Machine-learning estimates, not calculations

* fcc Au(100) on a cubic LiZn(100) substrate: estimated r²SCAN+rVV10 W_sep 2.45 J m⁻²
* tetragonal FeNi(101) on a loellingite FeAs2(010) substrate: estimated r²SCAN+rVV10 (remark: this method failed a lab check: work of separation) W_sep 2.61 J m⁻²